# Learned estimates of DFT results for known or invented materials (not simulated directly)

| compound | symmetry | system | functional | remark | valence band maximum below the vacuum level [eV] |
|---|---|---|---|---|---|
| C12H10Hg(001) surface | P21/c | - | ML-r2SCAN+rVV10 | - | 5.5 |
| IInSe(100) surface | P21/c | - | ML-DFT-r2SCAN | - | 6.6 |
| Al4CdP4Se(110) surface | I-4 | - | ML-r2SCAN+rVV10 | - | 5.9 |
| Al7C7NaSc2(30-31) surface | P-6m2 | - | ML-DFT-r2SCAN | - | 3.7 |
| Cs2MoO4 | Pnma | (001) surface | ML-r2SCAN+rVV10 | - | 5.8 |
| Sc2Se2Te(001) surface | Pnma | - | ML-r2SCAN+rVV10 | - | 5.7 |
| Ba2CeO6Sn(010) surface | Pc | - | ML-DFT-r2SCAN | - | 5.6 |
| GaO3Pr(11-20) surface | R-3c | - | ML-DFT-r2SCAN | 4f levels left out | 6.6 |
| Cu5SiAsS7 | P21 | (10-2) surface | ML-DFT-r2SCAN | - | 5.2 |
| CdO6Sr5(131) surface | C2/m | - | ML-DFT-r2SCAN | - | 3.9 |
| BCsO6Si2(110) surface | I41/acd | - | ML-DFT-r2SCAN | - | 5.8 |
| Ac2O7Th2(100) surface | Fd-3m | - | ML-DFT-r2SCAN | - | 4.1 |